Surrogate-model predictions

Compound  Theory  Remark  Work of separation [J/m²]
cubic CaS(100)/cubic NaBr(100) interface  ML-estimated r2SCAN+rVV10  -  0.8
cubic Fe3Si(111)/tetragonal K2PtCl4(100) interface  ML-estimated r2SCAN+rVV10  this method failed a lab check: work of separation  0.8
Fd-3m HfW2(110) on I4/mcm V5Si3(110)  ML-estimated r2SCAN+rVV10  -  5.3
Fm-3m NaCl(100) on P-4m2 Si3Ge(110) [diamond structure (100)]  ML-estimated r2SCAN+rVV10  -  0.3
hexagonal Pt2B(0001)/orthorhombic TiGe2(111) interface  ML-estimated r2SCAN+rVV10  -  2.5
Cmce Bi2TeO6(010) on Cmcm La3TaO7(100)  ML-estimated r2SCAN+rVV10  -  1.1
orthorhombic Ag2SO4(001)/cubic NaBr(100) interface  ML-estimated r2SCAN+rVV10  -  0.5
Ia-3 Mg3P2(110) on Pnma LaYO3(100)  ML-estimated r2SCAN+rVV10  -  1.8
cubic CoSi2(110)/cubic ThTe(110) interface  ML-estimated r2SCAN+rVV10  -  2.5
hexagonal Ti2GaN(0001)/tetragonal CoGa3(111) interface  ML-estimated r2SCAN+rVV10  -  4.1
La2SiO5(−101)/Ce(111) interface  ML-estimated r2SCAN+rVV10  this method failed a lab check: a work of adhesion's change between two substrates  1.2
P63/mmc Hf2S(10-10) on R3m BaTiO3(11-20)  ML-estimated r2SCAN+rVV10  this method failed a lab check: work of separation  1.2
hexagonal Cd(0001)/hexagonal Hf2S(0001) interface  ML-estimated r2SCAN+rVV10  -  2.4
hexagonal Ti(10-10)/monoclinic TaTe2(20-1) interface  ML-estimated r2SCAN+rVV10  -  2.1
I-43d Cu15Si4(110) on Pm-3m NbRh3(100)  ML-estimated r2SCAN+rVV10  -  4.2
Fm-3m Rh(110) on Pm-3n W(100)  ML-estimated r2SCAN+rVV10  -  5.9
Sn(100) on LaGaO3(100) (orthorhombic perovskite structure)  ML-estimated r2SCAN+rVV10  this method failed a lab check: a work of adhesion's change between two substrates  0.8
hexagonal Ti3Al(20-21)/cubic ZnSe(110) interface  ML-estimated r2SCAN+rVV10  this method failed a lab check: work of separation  2.1
cubic PrMg(110)/cubic BN(110) interface  ML-estimated r2SCAN+rVV10  this method failed a lab check: work of separation  1.5
Pm-3m ZrRu(100) on Pa-3 RuTe2(100)  ML-estimated r2SCAN+rVV10  this method failed a lab check: work of separation  2.9
cubic NdMg2(111)/cubic Nb3Au(111) interface  ML-estimated r2SCAN+rVV10  -  2.8
tetragonal Bi2O2Se(101)/trigonal CuScS2(11-20) interface  ML-estimated r2SCAN+rVV10  -  0.9
hexagonal NbSe2(0001)/cubic FeNi3(110) interface  ML-estimated r2SCAN+rVV10  -  1.9
YAlO3(100)/CoAl(110) interface  ML-estimated r2SCAN+rVV10  this method failed a lab check: a work of adhesion's change between two substrates  1.5
Al-terminated Ti2AlC(0001)/Ce(111) interface  ML-estimated r2SCAN+rVV10  this method has passed no lab check, and failed one on pairs that react  2.5
Immm V3B4(001) on Cmcm Sr3Sn2O7(100)  ML-estimated r2SCAN+rVV10  this method failed a lab check: work of separation  1.6
cubic CoSi(100)/tetragonal Ba2Nb5O9(001) interface  ML-estimated r2SCAN+rVV10  -  1.9
P4132 Nb3Al2C(110) on Pm-3m Ti3InN(110)  ML-estimated r2SCAN+rVV10  -  4.5
orthorhombic NiGe(001)/cubic Nb(110) interface  ML-estimated r2SCAN+rVV10  -  3.6
orthorhombic SrZrO3(001)/cubic Mg2Sn(110) interface  ML-estimated r2SCAN+rVV10  -  1.3
Rh(111) on KCl(001) (rock salt structure)  ML-estimated r2SCAN+rVV10  this method failed a lab check: a work of adhesion's change between two substrates  0.5
tetragonal Cu2CdSiTe4(110)/orthorhombic BaZnOS(110) interface  ML-estimated r2SCAN+rVV10  -  0.7